Crystal  Space group  Case  Theory  Remark  Result
PbS$_{3}$O$_{10}$  Pbcn  Bi at the Pb position  ML-r2SCAN with HSE06 band edges  further charges may be stable  transition level above valence band (+1/0) 4.13 eV
SrB4Se7  Pmn21  (010) surface  ML-r2SCAN meta-GGA  -  ionization potential 4.94 eV
amorphous SiO$_{2}$/HfO$_{2}$ interface modified by an oxide layer of 75 at.% Sn and 25 at.% Bi on a cation basis  -  -  ML-r2SCAN meta-GGA  a learned potential made the glass; this method failed a lab check; the HfO2 is largely crystalline  threshold shift -0.212 V
In$_{2}$SnMo$_{4}$O$_{20}$  I-42m  -  ML-r2SCAN meta-GGA  -  electronic permittivity by r2SCAN 3.39
Cu$_{6}$RhAl$_{3}$  P2$_{1}$/m  (101) surface  ML-r2SCAN meta-GGA  -  work function 4.57 eV
ZnGa$_{2}$SiAs$_{4}$  I-42m  -  ML-r2SCAN meta-GGA  -  energy of formation -0.36 eV per atom
LaGaN$_{2}$  P2$_{1}$/c  -  ML-r2SCAN meta-GGA  -  mean electron mass 0.67 electron masses
a-Si$_{44}$N$_{56}$ (ρ = 2.795 g/cm³)  -  -  ML-r2SCAN+rVV10  a learned potential made the glass  formation energy -1.00 eV/atom
interface between Pb(111) and GeO$_{2}$(110) (rutile type)  -  -  ML-r2SCAN+rVV10 with HSE06 band edges  -  electron barrier 0.34 eV
LaY$_{7}$O$_{12}$  C2/c  C at the O position  ML-HSE06 hybrid DFT  further charges may be stable  transition level above valence band (+1/0) 3.01 eV
ThVO4Cl  C2/m  neutral O vacancy, O-rich  ML-B3LYP  -  defect formation energy 5.24 eV
SbAs  R-3m  (01-12) surface  ML-r2SCAN meta-GGA  -  adsorption energy of H by r2SCAN 0.39 eV